Machine-learning estimates.

Task: estimate the ML-r2SCAN result for Ni7AlAs2Se2 (#139).
Answer: (ρλ)_max (worst transport axis) 116 ×10⁻¹⁶ Ω m²

Task: estimate the ML-r2SCAN result for RhIrAl5 (#123).
Answer: (ρλ)_max (worst transport axis) 13.3 ×10⁻¹⁶ Ω m²

Q: What does ML-r2SCAN give for Ni14IrGa (#38)?
A: The (ρλ)_max (worst transport axis) is 12.2 ×10⁻¹⁶ Ω m².

Q: What does ML-r2SCAN give for TiCo8 (#139)?
A: The (ρλ)_max (worst transport axis) is 13.3 ×10⁻¹⁶ Ω m².

Q: What does ML-r2SCAN give for SrRh2GaB (#63)?
A: The (ρλ)_max (worst transport axis) is 45.9 ×10⁻¹⁶ Ω m².

Task: estimate the ML-r2SCAN result for CaIr2CuZn (#119).
Answer: (ρλ)_max (worst transport axis) 24.7 ×10⁻¹⁶ Ω m²

Q: What does ML-r2SCAN give for Ca2RhSb (#38)?
A: The (ρλ)_max (worst transport axis) is 80 ×10⁻¹⁶ Ω m².

Q: What does ML-r2SCAN give for Nb8Ga3 (#2)?
A: The (ρλ)_max (worst transport axis) is 20.4 ×10⁻¹⁶ Ω m².

Q: What does ML-r2SCAN give for Sc8PTe3Se3 (#166)?
A: The (ρλ)_max (worst transport axis) is 62 ×10⁻¹⁶ Ω m².

Q: What does ML-r2SCAN give for NiYPa2S5 (#36)?
A: The (ρλ)_max (worst transport axis) is 184 ×10⁻¹⁶ Ω m².

Task: estimate the ML-r2SCAN result for La2Au3Ge (#146).
Answer: (ρλ)_max (worst transport axis) 32.6 ×10⁻¹⁶ Ω m²

Q: What does ML-r2SCAN give for Sr2Ag2In (C2/m)?
A: The (ρλ)_max (worst transport axis) is 38.7 ×10⁻¹⁶ Ω m².

Task: estimate the ML-r2SCAN result for AgCu2F6 (#12).
Answer: (ρλ)_max (worst transport axis) 236 ×10⁻¹⁶ Ω m²

Q: What does ML-r2SCAN give for Ag2AuSn (#59)?
A: The (ρλ)_max (worst transport axis) is 15.6 ×10⁻¹⁶ Ω m².

Task: estimate the ML-r²SCAN+rVV10 result for KSrNb2Pb5O10 (#123).
Answer: (ρλ)_max (worst transport axis) 299 ×10⁻¹⁶ Ω m²

Q: What does ML-r2SCAN give for Zr6AlZn4Ni4 (I4/mmm)?
A: The (ρλ)_max (worst transport axis) is 45.5 ×10⁻¹⁶ Ω m².

Task: estimate the ML-r2SCAN result for Mg15Cu (#187).
Answer: (ρλ)_max (worst transport axis) 14.3 ×10⁻¹⁶ Ω m²

Task: estimate the ML-r2SCAN result for Mn6Fe3Sn4Pt25Rh (#46).
Answer: (ρλ)_max (worst transport axis) 44.9 ×10⁻¹⁶ Ω m²

Task: estimate the ML-r²SCAN+rVV10 result for Ba8Cd3Bi5Pt6Se6 (#99).
Answer: (ρλ)_max (worst transport axis) 540 ×10⁻¹⁶ Ω m²

Q: What does ML-r2SCAN give for Sr2Ni3PdGe4 (#115)?
A: The (ρλ)_max (worst transport axis) is 30.7 ×10⁻¹⁶ Ω m².

Q: What does ML-r2SCAN give for Ca2Pd5Al4 (#69)?
A: The (ρλ)_max (worst transport axis) is 29.9 ×10⁻¹⁶ Ω m².

Task: estimate the ML-r2SCAN result for LaAu2Zn2 (#63).
Answer: (ρλ)_max (worst transport axis) 22.7 ×10⁻¹⁶ Ω m²

Q: What does ML-r2SCAN give for Sr4Pd3Ag (#25)?
A: The (ρλ)_max (worst transport axis) is 38.1 ×10⁻¹⁶ Ω m².

Task: estimate the ML-r2SCAN result for LaRhZnGe2 (#119).
Answer: (ρλ)_max (worst transport axis) 19.9 ×10⁻¹⁶ Ω m²